YIn(BO$_{3}$)$_{2}$ (R-3) by ML-r²SCAN => modulus of elasticity in shear 67 GPa
Ba$_{4}$Y$_{3}$HfSc$_{16}$Ir$_{6}$Rh$_{2}$ (R-3m) by ML-r²SCAN => modulus of elasticity in shear 20.1 GPa
SrAsSi$_{2}$O$_{7}$ (C2) by ML-r²SCAN => modulus of elasticity in shear 52 GPa
strontium palladium lithium selenide (SrPdLiSe$_{2}$) (P-4) by ML-r²SCAN => modulus of elasticity in shear 19.4 GPa